Calculated results with some random noise added

According to approximate HSE06 hybrid DFT, yttrium replacing hafnium complexed with nitrogen replacing oxygen in monoclinic HfO2 (space group P2_1/c) has a complex binding energy for N(O)′ + Y(Hf)′ ⇌ (N(O)–Y(Hf))′′ (> 0 is attractive) of -0.46 eV. According to approximate r2SCAN meta-GGA, diffusion of interstitial nitrogen in β-Ga2O3 (q = +3) has a barrier to migration in the [0 1 0] direction of 0.53 eV. At the approximate HSE06 hybrid DFT level, Sc on Hf's site next to Y on Zr's site in HfZrO4 (space group Pc) (an ordered alloy) shows a transition level (0/-2) above Ev of 1.61 eV. According to approximate HSE06 hybrid DFT, C on Ga's site next to C on N's site in wurtzite GaN (space group P63mc) has a complex binding energy for neutral defects (> 0 is attractive) of 4.1 eV. According to approximate HSE06 hybrid DFT, diffusion of interstitial chromium in MgO (q = +1, unpaired electrons: 5) has a 3D migration energy barrier Em of 1.09 eV. According to approximate HSE06 hybrid DFT, an oxygen vacancy complexed with silicon replacing aluminum in theta-Al2O3 has a complex binding energy for neutral defects (> 0 is attractive) of 1.34 eV. According to approximate HSE06 hybrid DFT, cadmium replacing indium complexed with cadmium replacing indium in InP (remark: the host may rearrange around Cd_In–Cd_In(+1)) has a complex binding energy for Cd(In)′ + Cd(In)′ + 3 h⁺ ⇌ (Cd(In)–Cd(In))^• (> 0 is attractive) of 0.14 eV. According to approximate HSE06 hybrid DFT, tantalum replacing molybdenum complexed with nitrogen replacing sulfur in 2H-MoS2 (space group P6_3/mmc) has an acceptor level (0/-1) above Ev of -0.11 eV. At the approximate r2SCAN meta-GGA level, vacancy-mediated tellurium diffusion on the silicon sublattice in 4H-SiC (q = +1, unpaired electrons: 1) shows a migration barrier within the (0 0 1) plane of 5.51 eV. At the approximate HSE06 hybrid DFT level, magnesium replacing indium complexed with germanium replacing indium in c-In2O3 shows a donor level (+1/0) above Ev of 0.29 eV. At the approximate HSE06 hybrid DFT level, silicon replacing boron complexed with magnesium replacing boron in h-BN shows a complex binding energy for Fermi energy at the valence band edge (> 0 is attractive) of 0.02 eV. At the approximate r2SCAN meta-GGA level, diffusion of interstitial antimony in cuprite Cu2O (q = +1) (remark: The lowest form's or the saddle's largest moves, in the smaller cell and then in HSE06, add up to over 0.8 Å, so HSE06's value is less sure; In HSE06, in the smaller cell, the end of a hop relaxed to below the form that HSE06's barrier counts from, so that barrier may be too low by about 0.2 eV) shows a 3D migration energy barrier Em of 0.78 eV.